Machine-learning estimates, not calculations

film of tetragonal Pt2Si(100) on face-centered cubic Au(100); ML-r2SCAN+rVV10; interfacial work of separation 2.7 J m-2
film of monoclinic AlNbO4(110) on tetragonal CuGaS2(101); ML-r2SCAN+rVV10; interfacial work of separation 0.49 J m-2
Fm-3m Rb2O(111) on P4/nmm AgLaOS(102); ML-r2SCAN+rVV10; interfacial work of separation 0.51 J m-2
Fm-3m Co2MnAl(100) on Fm-3m Au(111); ML-r2SCAN+rVV10; interfacial work of separation 3.38 J m-2
film of face-centered cubic Rh(100) on cubic V3Ge(110); ML-r2SCAN+rVV10; interfacial work of separation 6.4 J m-2
film of cubic GaN(110) on trigonal Tm2O2S(0001); ML-r2SCAN+rVV10; interfacial work of separation 1.47 J m-2
R-3 Y6WO12(10-11) on P63/mmc BN(0001); ML-r2SCAN+rVV10; interfacial work of separation 0.53 J m-2
film of rhombohedral InF3(01-12) on rhombohedral RbTbSe2(10-14); ML-r2SCAN+rVV10; interfacial work of separation 0.71 J m-2
film of orthorhombic Ru5Si3(110) on rhombohedral Ni3S2(01-12); ML-r2SCAN+rVV10; interfacial work of separation 3.69 J m-2
film of orthorhombic Cu3Sn(100) on cubic MgAl2O4(111); ML-r2SCAN+rVV10 (remark: this method failed a lab check: work of separation); interfacial work of separation 1.87 J m-2
film of tetragonal Hf3Te2(001) on hexagonal Sm(0001); ML-r2SCAN+rVV10; interfacial work of separation 1.42 J m-2
Ir(001)/KCl(001) stack; ML-r2SCAN+rVV10 (remark: this method failed a lab check: a work of adhesion's change between two substrates); interfacial work of separation 0.51 J m-2